# Machine-learning estimates

| crystal | space group | case | method | result |
|---|---|---|---|---|
| YPd6Cu5(132) | Cmmm, no. 65 | - | an ML model of the study of adsorption in HSE06+D4 (starting from r²SCAN's structures) | adsorption energy E_ads of HCOO calculated using HSE06 with the D4 dispersion correction -2.40 eV |
| Sr8Pt2Ge | C2/m, no. 12 | - | ML-r2SCAN | intraband plasma frequency 1.84 eV |
| RbRuO3 | R-3, no. 148 | - | ML-HSE06 | enthalpy of formation -1.23 eV/atom |
| AgZnAlO3 | C2/m, no. 12 | neutral oxygen monovacancy, at the O-rich extreme | ML-r2SCAN | defect formation energy 3.94 eV |
| Cu2ZrO3 | P-1, no. 2 | - | ML-r²SCAN+U | modulus of rigidity (G) 26.4 GPa |
| SrLa2Cu3Ni8Sb6 | I4/mcm, no. 140 | - | ML-r2SCAN | modulus of rigidity (G) 41.8 GPa |
| SrFeGa(001) | P4/nmm, no. 129 | - | ML-r2SCAN | electron work function 2.36 eV |
| Li2FeAuO4(10-10) | P6_3/m, no. 176 | - | ML-r²SCAN+U | surface energy 0.55 J m⁻² |